# Machine-learning estimates for possibly hypothetical materials

When tetragonal barium titanate (100) with an antifluorite sodium oxide (110) overlayer is calculated with ML-r2SCAN+rVV10 with HSE06 band edges, the barrier height for holes going from Na₂O to BaTiO₃ is 0.04 eV. We ran ML-r2SCAN+rVV10 with HSE06 band edges on monoclinic molybdenum dioxide (010) on top of In₄C₃(0001) [R3̄m] (remark: this method failed a lab check) and found that its barrier height Φ_Bn is 0.64 eV. When monoclinic C₁₀H₁₈O₄S₂ [P2₁/c] is calculated with ML-HSE06 hybrid DFT, the electronic dielectric constant is 2.53. We ran ML-r2SCAN meta-GGA on glassy B-Ni-Co (36 at.% Ni and 24 at.% Co, balance B) (remark: a learned potential made the glass; the modulus is about 15% above a fully relaxed glass's) and found that its elastic modulus is 187 GPa.